# Estimates from a network trained on simulations for possibly hypothetical materials (not simulated directly)

When rhombohedral BaSr₂Po₃ (R3̄m) is calculated with ML-r2SCAN+rVV10, the predicted Eg^dir (with SOC) is 1.36 eV.
When monoclinic PbHfSi₂O₇ (C2) is calculated with ML-r²SCAN, the predicted Eg^dir (with SOC) is 3.90 eV.
When rhombohedral RbBa₂IO₆ (R3̄) is calculated with ML-HSE06, the predicted Eg^dir (with SOC) is 4.96 eV.
When Cs5PPo (P4/mmm) is calculated with ML-HSE06, the predicted Eg^dir (with SOC) is 0.74 eV.